ML-DFT (r2SCAN) gives NaBr (Fm-3m, #225) (remark: without LO-TO splitting) a highest phonon wavenumber at q = 0 (without LO–TO splitting) of 144 cm^-1.